SrMn2NP (space group I4mm) was studied in ML-r²SCAN, where its CBM effective mass equals 0.92 m₀. Within ML-r²SCAN+rVV10, Pb(001) on Ca-ended CaZrO3(010) (orthorhombic perovskite structure) (remark: this method failed a lab check) is found to have a reversible work per unit area to separate the interface into two free surfaces of 0.52 J/m². Within ML-r²SCAN, the Si(111)/Nb4N5 interface, with Te segregation is found to have a specific interface energy γ_i of 1.40 J/m². Na3Mn2PtO6 (space group C222) was studied in ML-r²SCAN+U, where its ΔE_f equals -1.74 eV/atom. two-layer ZrNI was studied in ML-r²SCAN+rVV10 (remark: this method failed a lab check), where its energy per unit area required to separate the layers equals 0.261 J/m². The (110) surface of Hf2ReZn (space group Fm-3m) was studied in ML-r²SCAN, where its vacuum work function equals 4.37 eV. Be13C5N2 (space group R3) was studied in ML-r²SCAN, where its Tr(κ_L)/3 of the isotopically pure material at 300 K (BTE, r2SCAN functional) equals 32.1 W/m·K. Within ML-r²SCAN, the (102) surface of CaCuSe2 (space group P4/mmm) is found to have a surface energy of 0.38 J/m². The (01-12) surface of Cs3La3US8 (space group R-3m) was studied in ML-r²SCAN+rVV10, where its ionisation energy equals 3.27 eV. Within ML-HSE06, Sn2Ge (space group Pnna) is found to have an estimated electronic band gap of 0.28 eV. Within ML-HSE06, Mn2VCr6Se8S4 (space group Pbam) is found to have an estimated electronic band gap of 1.01 eV. Within ML-r²SCAN+U, Mn3Al3F16 (space group Cmcm) (remark: without LO-TO splitting) is found to have a highest phonon wavenumber at q = 0 (without LO–TO splitting) of 724 cm⁻¹.